Cr3Sb2 (#12); ML-DFT (r2SCAN); incompressibility: 63 GPa